Calculated results with some random noise added

With approximate HSE06, we obtain for a hafnium vacancy in polar orthorhombic HfO2 (remark: the host may rearrange around v_Hf(-1); v_Hf can rearrange into a lower defect) a -1/-2 level relative to the VBM of 1.98 eV.
Calculations on O on C's site next to a vacancy of C in 3C-SiC with approximate HSE06 yield a ε(+1/0) − E_V of 1.7 eV.
With approximate HSE06, we obtain for a complex of Mg replacing an Al atom and Si substituting for Al in α-Al2O3 (remark: some electrons of Mg_Al–Si_Al(-4) may be the host's own) a ε(-2/-4) − E_V of 8.5 eV.